Estimates for ideal, clean interfaces

formula; theory; remark; result
P6₃/mmc Tm(0001)/Pnnm PtGe₂(101) interface; ML-predicted r2SCAN+rVV10; -; work of separation (WoS) 3.6 J/m2
Ni(001) on Y2Si2O7(110) (thortveitite structure); ML-predicted r2SCAN+rVV10; this method failed a lab check: a work of adhesion's change between two substrates; interfacial cleavage energy 1.4 J/m2
C2/m TaSb2(001) on Pm-3m TiRu(110); ML-predicted r2SCAN+rVV10; -; work of separation (WoS) 3.9 J/m2
Ca(001) on ZrO2(101) (tetragonal zirconia structure); ML-predicted r2SCAN+rVV10; this method failed a lab check: a work of adhesion's change between two substrates; interfacial cleavage energy 1.2 J/m2
Im-3m Mo(110) on Pnma IrSi(101); ML-predicted r2SCAN+rVV10; -; work of separation (WoS) 4.5 J/m2
Cmmm Ta₅B₆(010)/Im3̄m Mo(110) interface; ML-predicted r2SCAN+rVV10; -; work of separation (WoS) 6.3 J/m2
I-42d SiO2(101) on R-3m BaGeF6(11-20); ML-predicted r2SCAN+rVV10; -; work of separation (WoS) 1 J/m2
Al(001)–BaF₂(111) interface; ML-predicted r2SCAN+rVV10; this method failed a lab check: a work of adhesion's change between two substrates; interfacial cleavage energy 0.5 J/m2
Pm-3m MgPd(111) on F-43m BAs(111)B; ML-predicted r2SCAN+rVV10; this method failed a lab check: work of separation; work of separation (WoS) 2.7 J/m2
Fd3̄m LuIr₂(100)/P4̄3m Cu₃NbS₄(100) interface; ML-predicted r2SCAN+rVV10; this method failed a lab check: work of separation; work of separation (WoS) 2.1 J/m2
Fd-3m Si(110) on I-42m Cu2ZnGeS4(110); ML-predicted r2SCAN+rVV10; -; work of separation (WoS) 1.5 J/m2
Fm3̄m Mg₂Sn(111)/F4̄3m InP(100) interface; ML-predicted r2SCAN+rVV10; -; work of separation (WoS) 1.1 J/m2
Pnma Fe3C(110) on Pm-3m NdHg(111); ML-predicted r2SCAN+rVV10; -; work of separation (WoS) 2.8 J/m2
Pnnm PtGe2(010) on Pm-3m KMnF3(111); ML-predicted r2SCAN+rVV10; this method failed a lab check: work of separation; work of separation (WoS) 0.8 J/m2
P6̄m2 TaN(101̄0)/I4/mcm Nb₅Si₃(100) interface; ML-predicted r2SCAN+rVV10; -; work of separation (WoS) 2.6 J/m2
CuPd(110)–LiNbO₃(112̄0) interface; ML-predicted r2SCAN+rVV10; this method failed a lab check: a work of adhesion's change between two substrates; interfacial cleavage energy 0.9 J/m2